## junction between bismuth indate and barium stannate (substrate: Ba0.5Pb0.5TiO3(001))
an ML model of a dielectric-dependent hybrid + spin-orbit coupling results
remark: this method failed a lab check
valence band offset of BiInO3 with respect to BaSnO3: 1.44 eV

## trigonal indium oxybromide (InOBr) (P3221, No. 154)
ML-HSE06 results
estimated bandgap energy: 2.72 eV

## melt-quenched amorphous (Bi2O3)0.256(TiO2)0.45(Ta2O5)0.209(La2O3)0.085
ML-r2SCAN with HSE06's shift results
remark: a learned potential made the glass; this method failed a lab check
estimated Tauc bandgap Eg: 3.92 eV

## orthorhombic Li2AlF5(010) (Cmcm, No. 63), from the bulk band edges
ML-r²SCAN results
ionisation energy: 9.30 eV

## LaAsTe(101)/sodium fluoride (100) junction
ML-r2SCAN+rVV10 results
remark: this method failed a lab check
work of separation per unit area: 0.37 J/m2

## melt-quenched amorphous Zr0.87Al0.13O1.94
ML-r²SCAN results
remark: a learned potential made the glass
ε(0): 22.2

## cubic tungsten (W) (Pm-3n, No. 223), dilute Cr dopant
ML-r²SCAN results
impurity solution energy relative to its pure element: 0.40 eV

## RbTlCl4 (C2/m)
ML-r2SCAN+rVV10 results
estimated bandgap energy: 2.57 eV

## monoclinic K2Hg3F8 (C2/m, No. 12)
ML-r²SCAN results
effective mass of a hole (m*h): 7.8 m₀

## MnZrO4 (P2/c)
ML-r2SCAN+U, with HSE06's ε∞ results
static relative permittivity: 25.4

## Ho5NiSn3 (P63/mcm)
ML-PBEsol results
rigidity modulus: 39.5 GPa

## monoclinic La6SiSb2S3(201) (C2/m, No. 12)
ML-r2SCAN+rVV10 results
surface energy γ: 0.95 J/m2

## cubic BiCu3O4 (Pm-3n, No. 223)
ML-r²SCAN results
rigidity modulus: 41.9 GPa

## amorphous Sc0.8Si0.2O1.6 on 4H-SiC
ML-r2SCAN with hybrid band edges results
remark: a learned potential made the glass; this method failed a lab check
conduction band offset of Sc0.8Si0.2O1.6 with respect to 4H-SiC: 1.13 eV

## monoclinic Be2Si2SbP3 (C2, No. 5), Be vacancy hopping, ion charge: 2, path: the easiest
ML-r2SCAN on a learned potential's paths results
activation barrier for hopping: 2.13 eV

## monoclinic Ta4FeN (C2/m, No. 12)
ML-r2SCAN+rVV10 results
estimated bandgap energy: 0.00 eV